ML estimates (not simulated directly):

Ge3InN [Pm-3m, no. 221] was studied in ML-GGA-PBEsol, where its ρ(300 K) equals 39.2 μΩ·cm.

Within ML-r²SCAN, Y3Ir2PdAl3 [P-62m, no. 189] is found to have a ρ(300 K) of 40.6 μΩ·cm.

TaGa3 [I4/mmm] was studied in ML-r²SCAN, where its ρ(300 K) equals 27.7 μΩ·cm.

Nd2Zn5Sn [Cmcm] was studied in ML-r²SCAN, where its ρ(300 K) equals 57 μΩ·cm.

CoPd7 [I4/mmm, no. 139] was studied in ML-GGA-PBEsol, where its ρ(300 K) equals 6.3 μΩ·cm.

Within ML-r²SCAN, La2BC2 [I4/mmm, no. 139] is found to have a ρ(300 K) of 35.8 μΩ·cm.

Within ML-GGA-PBEsol, Sc3P2S [Immm, no. 71] is found to have a ρ(300 K) of 12.7 μΩ·cm.

Within ML-r²SCAN, Ta5C4N [R-3m, no. 166] is found to have a ρ(300 K) of 31.5 μΩ·cm.

Ba3In11 [Immm] was studied in ML-r²SCAN, where its ρ(300 K) equals 53 μΩ·cm.

BaIr2Ge [Pmmn, no. 59] was studied in ML-r²SCAN, where its ρ(300 K) equals 39.7 μΩ·cm.

Zr4CuGe [I422] was studied in ML-GGA-PBEsol, where its ρ(300 K) equals 88 μΩ·cm.

V3P [Pm-3n, no. 223] was studied in ML-PBEsol + spin-orbit coupling, where its ρ(300 K) equals 59 μΩ·cm.

Tb2Fe6GaSi9 [P6/mmm, no. 191] was studied in ML-r²SCAN, where its ρ(300 K) equals 69 μΩ·cm.

Within ML-r²SCAN, Ta5Al2C3 [R-3m] is found to have a ρ(300 K) of 25.1 μΩ·cm.

Ni3AuHf4 [I4/mmm, no. 139] was studied in ML-r²SCAN, where its ρ(300 K) equals 45.5 μΩ·cm.

ScAu2Zn [Fm-3m, no. 225] was studied in ML-r²SCAN, where its ρ(300 K) equals 26.5 μΩ·cm.